ML-r2SCAN meta-GGA predicts that CaTiS3 [Pnma] (at 300 K) has an isotopically pure lattice thermal conductivity of 1.91 W/(m K).

ML-HSE06 hybrid DFT predicts that CuInOV [R3] has a predicted band gap of 0.00 eV.

ML-HSE06+SOC predicts that In0.625Al0.375As/Hg0.4375Cd0.5625Te on GaAs(001) (remark: this method failed a lab check) has a hole barrier from the first layer into the second of -0.77 eV.

ML-r²SCAN with HSE06 band edges gives a vanadium substitutional on Ir in BiGaIr₂S₆ (bismuth gallium iridium sulfide) [#11] (remark: further charges may be stable) a transition level above valence band (0/-1) of 0.93 eV.

ML-r²SCAN+rVV10 on a learned potential's paths predicts that diffusion of interstitial Li in BaTbLiTe₃ (barium terbium lithium telluride) [#63] (ion charge: 1, path: the easiest) has a migration barrier of 0.61 eV.

ML-r2SCAN meta-GGA predicts that Ga₈GeMg₃Te₁₃ [#115] has a static permittivity of 11.5.

ML-r2SCAN meta-GGA predicts that caesium phosphate [#50] has an energy of formation of -2.34 eV per atom.

ML-r²SCAN with HSE06's shift gives a-La-Al-O (cation ratio La:Al = 82:18) (remark: a learned potential made the glass; this method failed a lab check) a predicted Tauc gap of 5.10 eV.

an ML model of a dielectric-dependent hybrid+SOC predicts that the junction between β-Al₀.₅In₀.₂₅Ga₁.₂₅O₃ and β-AlGa₀.₇₅In₀.₂₅O₃, coherently strained to (001)-oriented β-AlGaO₃ (remark: this method failed a lab check) has an electron barrier from the first layer into the second of 0.37 eV.

ML-r²SCAN+rVV10 with HSE06 band edges predicts that the WC-type MoP (101̄0)/B1 NaI (100) contact (remark: this method failed a lab check) has an electron barrier of 3.34 eV.

ML-r2SCAN meta-GGA predicts that an Al₃Ta gate electrode on a-Al₂O₃, with 2 O/nm² at the interface (remark: a learned potential made the glass) has a unrelaxed work of separation of 1.89 J/m².

ML-r²SCAN with HSE06 band edges predicts that a Co substitutional on Ir (CoIr) in iridium sesquisulfide [#60] (defect formation energy minimized over growth conditions) (remark: further charges may be stable) has a formation energy with Fermi level in mid gap of 0.42 eV.